Estimated by a model fitted to DFT

When Fm-3m NdTe(100)/P213 CoSi(110) is calculated with ML-r2SCAN+rVV10, the W_sep is 1.74 J/m^2.
We ran ML-r2SCAN+rVV10 on C2/m Hf2Te(100)/Pnma YAlO3(100) (remark: this method failed a lab check: work of separation) and found that its W_sep is 1.5 J/m^2.
When Pm-3m BaMoO3(100)/P6/mmm YSi2(11-20) is calculated with ML-r2SCAN+rVV10, the W_sep is 2.16 J/m^2.
When P4/nmm PbClF(001)/P63/mmc InGaO3(11-20) is calculated with ML-r2SCAN+rVV10, the W_sep is 0.88 J/m^2.
We ran ML-r2SCAN+rVV10 on P6/mmm FeSn(10-10)/P-4m2 AlGaAs2(100) [zincblende (110)] (remark: this method failed a lab check: work of separation) and found that its W_sep is 1.18 J/m^2.
When R-3m YOF(0001) on F-43m SiC(110) is calculated with ML-r2SCAN+rVV10, the W_sep is 1.09 J/m^2.
We ran ML-r2SCAN+rVV10 on the interface between CuPd(110) and rock salt-structured TiN(001) (remark: this method has passed no lab check, and failed one on pairs that react) and found that its W_sep is 2.22 J/m^2.
When Fm-3m Co2FeSi(100) on P21/m ZrTe3(001) is calculated with ML-r2SCAN+rVV10, the W_sep is 1.52 J/m^2.
When I41/amd Mo2N(100)/R-3m Bi4Te3(10-14) is calculated with ML-r2SCAN+rVV10 (remark: this method failed a lab check: work of separation), the W_sep is 1.48 J/m^2.
We ran ML-r2SCAN+rVV10 on Cmcm ScGe2(010)/Fm-3m Li2Te(110) (remark: this method failed a lab check: work of separation) and found that its W_sep is 0.64 J/m^2.
When Pm-3m TmIn3(100)/Cmcm NbB(001) is calculated with ML-r2SCAN+rVV10, the W_sep is 3.02 J/m^2.
When I4/m Ti5Te4(100)/Imma BaAg2(011) is calculated with ML-r2SCAN+rVV10, the W_sep is 0.54 J/m^2.
We ran ML-r2SCAN+rVV10 on P63/mmc Sr(0001)/P-31c Ti6O(0001) and found that its W_sep is 1.83 J/m^2.
When R-3 SbI3(0001)/Pmn21 AgCu2PS4(010) is calculated with ML-r2SCAN+rVV10, the W_sep is 0.28 J/m^2.
We ran ML-r2SCAN+rVV10 on Fm-3m Cu(100)/Pm-3m ScRh3(100) and found that its W_sep is 4.06 J/m^2.
We ran ML-r2SCAN+rVV10 on Pm-3m RuAl(100)/Immm V3B4(112) and found that its W_sep is 5.54 J/m^2.
We ran ML-r2SCAN+rVV10 on P63/mmc Ti2InN(10-10)/Cmcm ZrSi2(001) and found that its W_sep is 1.71 J/m^2.
When Fm-3m Pt(110) on Fd-3m NdPt2(100) is calculated with ML-r2SCAN+rVV10, the W_sep is 4.56 J/m^2.
When I4/mcm W5Si3(100)/R-3 NiTiO3(10-11) is calculated with ML-r2SCAN+rVV10 (remark: this method failed a lab check: work of separation), the W_sep is 2.05 J/m^2.
We ran ML-r2SCAN+rVV10 on Pm-3m TbZn(100)/Fm-3m Ca(111) and found that its W_sep is 1.54 J/m^2.
When P63/mmc NiSb(10-10)/Im-3m W(110) is calculated with ML-r2SCAN+rVV10, the W_sep is 2.7 J/m^2.
We ran ML-r2SCAN+rVV10 on P6/mmm ThIr5(10-10)/P-1 CaGe2O5(10-1) (remark: this method failed a lab check: work of separation) and found that its W_sep is 2.64 J/m^2.
We ran ML-r2SCAN+rVV10 on Fm-3m Au(111)/Cmcm ZrGe2(021) and found that its W_sep is 1.94 J/m^2.
When Pmmn TaNi3(010)/I4/mmm La2O2Te(103) is calculated with ML-r2SCAN+rVV10 (remark: this method failed a lab check: work of separation), the W_sep is 2.1 J/m^2.